Ni₅Tl₄Ge [P4/mmm] by ML-r2SCAN, quasi-harmonic to first order => r2SCAN-calculated average linear thermal expansivity at room temperature 20 ppm/K
CsRbCa2Ag4F16 [P21] by ML-r2SCAN meta-GGA (remark: without LO-TO splitting) => top zone-centre optical mode 533 1/cm
Ba3Sr3Tl3GaO11 [Pm-3m] by ML-r2SCAN, quasi-harmonic to first order => r2SCAN-calculated average linear thermal expansivity at room temperature 16 ppm/K
Rb₂BaO₂ [P2₁/c] by ML-r2SCAN+rVV10 => bulk modulus 27 GPa
interface of GaP₀.₁₈₇₅Sb₀.₈₁₂₅ with Hg₀.₅₆₂₅Cd₀.₄₃₇₅S on a (001) InP substrate by ML-HSE06+SOC (remark: this method failed a lab check) => valence band offset (GaP₀.₁₈₇₅Sb₀.₈₁₂₅ relative to Hg₀.₅₆₂₅Cd₀.₄₃₇₅S) 1.4 eV
interface of PbGeO₃ with Ba₀.₅Sr₀.₅TiO₃ on a (001) GdScO₃ substrate by an ML model of a dielectric-dependent hybrid+SOC (remark: this method failed a lab check) => conduction band offset (Ba₀.₅Sr₀.₅TiO₃ relative to PbGeO₃) 1.8 eV
CaNi2Al [Pmmn] by ML-r2SCAN meta-GGA => shear modulus G 31 GPa
(001)-oriented ScCuSi surface [Pnma] by ML-r2SCAN meta-GGA => energy of hydrogen adsorption with the regularized-restored SCAN (r²SCAN) functional -0.8 eV
InVF3 [Pm-3m] by ML-r2SCAN+U and HSE06 => ion-clamped dielectric constant 3.5
CdTcS₉ClO₃₁ [C2/m] by ML-HSE06 hybrid DFT => estimated energy gap 2.3 eV
amorphous As52Al29Y19 oxynitride with 25% N by an ML model of a learned potential => mass density (ρ) 4.2 g/cm^3
Lu₄Hf₁₆AlGe₃O₄ [Cmmm] by ML-r2SCAN meta-GGA => Drude plasma energy ħΩ_p 2.3 eV